Estimates, from a fitted model

Columns: ML-estimated bandgap [eV]; ML-estimated formation energy [eV/atom]; ML-estimated bulk modulus [GPa]
EuAgZrS3: 1.38 -1.65 59
K2Li2Ge0.94Si0.06O4: 5.35 -2.16 52
KFeS1.9Se0.1: 1.23 -0.98 27.5
Cd0.67Mg0.33Se: 2.52 -0.96 51
Hf2AgBiSe6 (P-31c): 0.90 -0.94 48.7
Sr1.98Ba1.02Lu2O5Cl2: 5.19 -3.40 78
BiCuNa2Se3: 0.80 -0.71 31.1
monoclinic CaFeGe2O6 (C2/c): 2.61 -2.22 110
ordered Cd0.5Zn0.5O: 2.72 -1.52 132
K2Nd2Ir3O10: 0.27 -1.97 134
AlMg2S4Tl: 3.12 -1.36 41.8
AgLaSSe: 2.08 -1.59 58
K3Cr0.7Al0.3S3: 2.00 -1.34 25.2
monoclinic C3CsI3O3Os (P2_1/c): 2.26 -0.81 11.1
Na1.97K0.03H3C3N3O4: 5.01 -0.91 24.7
CsMgNdO3: 5.02 -2.94 76